Machine-learning estimates, not calculations

Q: What does surrogate r2SCAN+rVV10 give for tetragonal CoSn$_2$(101) grown on rhombohedral As(0001)?
A: The separation work is 0.72 J m-2.

Task: estimate the surrogate r2SCAN+rVV10 result for Al(111) deposited on W$_2$C(111) (ζ-Fe2N type) (remark: this method has passed no lab check, and failed one on pairs that react).
Answer: ideal work of separation (W$_{sep}$) 3.24 J m-2

Q: What does surrogate r2SCAN+rVV10 give for C15 ZrW$_2$(111) grown on tetragonal Zr$_2$Ni(110)?
A: The separation work is 5.72 J m-2.

Task: estimate the surrogate r2SCAN+rVV10 result for Pt(111) deposited on Ti-terminated Ti$_2$GaC(0001) (211 MAX type) (remark: this method has passed no lab check, and failed one on pairs that react).
Answer: ideal work of separation (W$_{sep}$) 6.13 J m-2

Task: estimate the surrogate r2SCAN+rVV10 result for orthorhombic Cu$_2$SnTe$_3$(010) grown on cubic SrCl$_2$(111) (remark: this method failed a lab check: work of separation).
Answer: separation work 0.22 J m-2

Task: estimate the surrogate r2SCAN+rVV10 result for cubic TiW(100) [bcc (100)] grown on trigonal SnS$_2$(0001) (remark: this method failed a lab check: work of separation).
Answer: separation work 4.16 J m-2

Task: estimate the surrogate r2SCAN+rVV10 result for Pm-3m CuAu3(110) on F-43m BP(110) (remark: this method failed a lab check: work of separation).
Answer: separation work 1.93 J m-2

Task: estimate the surrogate r2SCAN+rVV10 result for monoclinic YTaO$_4$(010) grown on orthorhombic Sr$_3$P$_4$(010).
Answer: separation work 0.92 J m-2

Q: What does surrogate r2SCAN+rVV10 give for Ce(111) deposited on Nb-terminated Nb$_2$AlC(0001) (211 MAX type) (remark: this method has passed no lab check, and failed one on pairs that react)?
A: The ideal work of separation (W$_{sep}$) is 3.44 J m-2.

Q: What does surrogate r2SCAN+rVV10 give for cubic ScNiSb(110) grown on fluorite CaF$_2$(110)?
A: The separation work is 0.81 J m-2.

Task: estimate the surrogate r2SCAN+rVV10 result for Au(111) deposited on Al-terminated LiAlO$_2$(101) (γ-LiAlO2 type) (remark: this method failed a lab check: a work of adhesion's change between two substrates).
Answer: ideal work of separation (W$_{sep}$) 0.82 J m-2

Q: What does surrogate r2SCAN+rVV10 give for P63/mmc Zr(10-10) on P-6m2 TaN(11-20)?
A: The separation work is 4.96 J m-2.

Q: What does surrogate r2SCAN+rVV10 give for fcc Cu(111) grown on cubic InP(111)B (remark: this method failed a lab check: work of separation)?
A: The separation work is 1.95 J m-2.

Task: estimate the surrogate r2SCAN+rVV10 result for fcc Co(100) grown on trigonal Ti$_3$O(0001).
Answer: separation work 5.32 J m-2

Q: What does surrogate r2SCAN+rVV10 give for tetragonal TaAs(101) grown on cubic KBr(110) (remark: this method failed a lab check: work of separation)?
A: The separation work is 0.39 J m-2.

Q: What does surrogate r2SCAN+rVV10 give for orthorhombic SrSnO$_3$(010) grown on cubic Mg$_3$NF$_3$(100)?
A: The separation work is 3.23 J m-2.

Q: What does surrogate r2SCAN+rVV10 give for rhombohedral B(01-12) grown on cubic BeSe(110)?
A: The separation work is 1.53 J m-2.

Task: estimate the surrogate r2SCAN+rVV10 result for rhombohedral RbErS$_2$(10-14) grown on cubic GaAs(110).
Answer: separation work 0.52 J m-2

Q: What does surrogate r2SCAN+rVV10 give for Im-3m Ta(100) on P4/mmm CoPt(101)?
A: The separation work is 4.72 J m-2.

Q: What does surrogate r2SCAN+rVV10 give for hexagonal Hf$_5$Si$_3$(10-10) grown on tetragonal Zn$_3$P$_2$(100) (remark: this method failed a lab check: work of separation)?
A: The separation work is 2.85 J m-2.

Task: estimate the surrogate r2SCAN+rVV10 result for P-6m2 ZrTe(10-10) on R-3 Pd20Te7(01-12).
Answer: separation work 1.15 J m-2

Q: What does surrogate r2SCAN+rVV10 give for cubic Fe(110) grown on zircon-type ZrSiO$_4$(110) (remark: this method failed a lab check: work of separation)?
A: The separation work is 1.21 J m-2.

Task: estimate the surrogate r2SCAN+rVV10 result for fcc Co(100) grown on monoclinic CuAl(001).
Answer: separation work 3.49 J m-2

Task: estimate the surrogate r2SCAN+rVV10 result for P4/nmm NdSF(001) on Fm-3m HgF2(111).
Answer: separation work 1.4 J m-2

Q: What does surrogate r2SCAN+rVV10 give for rhombohedral Bi$_2$GeTe$_4$(0001) grown on trigonal BaZnO$_2$(0001)?
A: The separation work is 0.35 J m-2.

Q: What does surrogate r2SCAN+rVV10 give for tetragonal Y$_2$BiO$_2$(101) grown on B2 YAg(110)?
A: The separation work is 1.65 J m-2.

Q: What does surrogate r2SCAN+rVV10 give for fcc Rh(100) grown on orthorhombic RbO(013) (remark: this method failed a lab check: work of separation)?
A: The separation work is 0.47 J m-2.

Task: estimate the surrogate r2SCAN+rVV10 result for columbite CaNb$_2$O$_6$(010) grown on orthorhombic Ca$_2$Ga$_2$O$_5$(010).
Answer: separation work 1.86 J m-2

Task: estimate the surrogate r2SCAN+rVV10 result for cubic K$_2$Se(110) grown on orthorhombic BaSiN$_2$(010).
Answer: separation work 0.48 J m-2

Task: estimate the surrogate r2SCAN+rVV10 result for PbFCl-type CaHBr(001) grown on SiO$_2$(001) [P4$_3$2$_1$2].
Answer: separation work 0.61 J m-2

Task: estimate the surrogate r2SCAN+rVV10 result for orthorhombic Ag$_3$Sn(100) grown on B2 TbMg(110).
Answer: separation work 2.03 J m-2

Task: estimate the surrogate r2SCAN+rVV10 result for hexagonal ZrNi$_3$(10-11) grown on tetragonal MnF$_2$(100) (remark: this method failed a lab check: work of separation).
Answer: separation work 1.92 J m-2